Learned estimates of DFT results for materials that may not exist.

YScGe2O7 (space group C2/m) / ML-r²SCAN+U / G: 55 GPa
Ba3CePu2O9 (space group P-3m1), neutral missing O atom, at the O-rich extreme / ML-r²SCAN / energy of formation: 4.96 eV
Na3In2Sn2 (space group Immm), (001) slab / ML-r²SCAN / WF: 2.79 eV
MnIr4 (space group P21/c), (211) surface / ML-r²SCAN / WF: 5.16 eV
Zr4Mn3ReW4 (space group P-3m1) / ML-r²SCAN / G: 80 GPa
C11H4F3NS (space group P-1) / ML-r²SCAN+rVV10 / G: 5.5 GPa
film of chromium aluminum carbide (0001) (P63/mmc) on lead zirconate (011) (Pbam) / ML-r²SCAN+rVV10 (remark: this method failed a lab check) / work of interfacial separation: 2.19 J m⁻²
amorphous Hf70Si30 oxynitride with 28% N / ML-r²SCAN (remark: a learned potential made the glass) / low-frequency dielectric constant: 16.3
BaInF5 (space group P21/c), Ca on the In site / ML-r²SCAN with HSE06 band edges (remark: further charges may be stable) / E(0/-1) - E_VBM: 2.72 eV
CaScPuO6 (space group P-31c) / ML-r²SCAN / estimated VBM–CBM gap: 1.98 eV
CaHf0.25Zr0.75O3/calcium titanate heterojunction grown on NdGaO3(001) / an ML model of a dielectric-dependent hybrid + SOC (remark: this method failed a lab check) / CBO (second layer relative to the first layer): -1.94 eV
amorphous In20P9Te71 / ML-r²SCAN with HSE06's shift (remark: a learned potential made the glass; this method failed a lab check) / estimated E_Tauc: 0.72 eV